Calculated results with some random noise added

Crystal & Space group & Case & Theory & Remark & Result \\
\hline
monoclinic HfO2 & P21/c & nearest-neighbour pair of the Sr-on-Hf substitution and the Si-on-Hf substitution & approximate HSE06 & some electrons of Si_Hf–Sr_Hf(-4) may be the host's own; some electrons of Si_Hf(-2) may be the host's own & binding energy (positive if they attract) (Si_Hf(-2) + Sr_Hf(-2) → Si_Hf–Sr_Hf(-4)) -0.63 eV \\
α-Al2O3 & - & Si on Al's site next to a vacancy of Al & approximate HSE06 & Si_Al–v_Al can rearrange into a lower defect; v_Al can rearrange into a lower defect & binding energy with pair and constituents neutral 6.73 eV \\
monoclinic ZrO2 & P21/c & Cl on the O site & approximate HSE06 & - & thermodynamic charge transition level (0/-1) from the valence band 4.83 eV \\
monoclinic Ga2O3 & - & 1NN complex of substitutional Fe on the Ga site with Ca at a site normally held by Ga & approximate HSE06 & - & thermodynamic charge transition level (0/-1) from the valence band 1 eV \\